Neural-network predictions for possibly hypothetical materials

[ML-r2SCAN+rVV10] bilayer ZrTeSe4 (remark: this method failed a lab check): interlayer separation energy = 0.27 J/m^2
[ML-r2SCAN+rVV10] bilayer PbO (remark: this method failed a lab check): interlayer separation energy = 0.35 J/m^2
[ML-r2SCAN+rVV10] bilayer ZrNI (remark: this method failed a lab check): interlayer separation energy = 0.26 J/m^2
[ML-r2SCAN+rVV10] BL ZrTeS (remark: this method failed a lab check): interlayer separation energy = 0.28 J/m^2
[ML-r2SCAN+rVV10] bilayer SnF4 (remark: this method failed a lab check): interlayer separation energy = 0.47 J/m^2
[ML-r2SCAN+rVV10] BL InSnTe3 (remark: this method failed a lab check): interlayer separation energy = 0.30 J/m^2
[ML-r2SCAN+rVV10] bilayer PdCu2Se4 (remark: this method failed a lab check): interlayer separation energy = 0.48 J/m^2
[ML-r2SCAN+rVV10] BL CaC2S2O6F6 (remark: this method failed a lab check): interlayer separation energy = 0.14 J/m^2
[ML-r2SCAN+rVV10] BL VGeTe3 (remark: this method failed a lab check): interlayer separation energy = 0.30 J/m^2
[ML-r2SCAN+rVV10] 2L-MgBr2 (SG 164) (remark: this method failed a lab check): interlayer separation energy = 0.17 J/m^2
[ML-r2SCAN+rVV10] BL GeS (remark: this method failed a lab check): interlayer separation energy = 0.46 J/m^2
[ML-r2SCAN+rVV10] BL CdMoO3(H2O) (remark: this method failed a lab check): interlayer separation energy = 0.63 J/m^2